Hf10C6As5(10-10) (P6_3/mmc, #194) | ML-r²SCAN | surface energy σ 1.6 J/m²
La4FeGa (C2/c), (11-1) surface | ML-r²SCAN | workfunction 2.7 eV
KTlSF4 (Cmcm, #63) | ML-r²SCAN | hole effective mass m_p* 2.0 mₑ
CaAs3O5(OH) (Pna2_1, #33), (100) surface, from the bulk band edges | ML-HSE06 | ionization energy 6.9 eV
majindeite (Mg2Mo3O8), H interstitial defect | ML-HSE06 (remark: further charges may be stable) | trap level E_t − E_v (0/-) 2.7 eV
Ba2AgO2Br (R-3m, #166) | ML-r²SCAN | hole effective mass m_p* 10 mₑ
AsI (C2/m, #12) | ML-r2SCAN+rVV10 (remark: without LO-TO splitting) | highest phonon wavenumber at q = 0 (without LO–TO splitting) 231 cm⁻¹
fcc Pd, dilute Al impurity | ML-r²SCAN | heat of solution ΔH_sol from the pure element -2.7 eV
Ni8Ir4Pd (Cmcm, #63) | ML-r²SCAN | ΔE_f 0.1 eV/atom
β-Al1.25In0.25Ga0.5O3/β-AlIn0.5Ga0.5O3 interface (substrate: β-Al0.75Ga1.25O3(010)) | an ML model of a dielectric-dependent hybrid + spin-orbit coupling (remark: this method failed a lab check) | band offset CBM(β-AlIn0.5Ga0.5O3) − CBM(β-Al1.25In0.25Ga0.5O3) -0.8 eV
NaAlTe2(001) (I-42d, #122) | ML-r²SCAN | surface energy σ 0.4 J/m²
NaAt·2H2O (P-1, #2) | ML-HSE06 | predicted bandgap energy 3.9 eV
RbSrBr3 (Pm-3m), (100) surface | ML-r2SCAN+rVV10 | ionization energy 6.4 eV
BaCa2LaIr(102) (P4/mmm, #123) | ML-r²SCAN | workfunction 2.6 eV
ordered Mg0.25Cd0.25Zn0.5S (I-42m, #121), Cd antisite on the Zn site, growth conditions giving the lowest defect formation energy | ML-r2SCAN+rVV10 with HSE06 band edges (remark: further charges may be stable) | defect formation energy E^f for a mid-gap Fermi level 0.0 eV
Cu3O4(110) (Ibam, #72) | ML-r²SCAN | workfunction 6.1 eV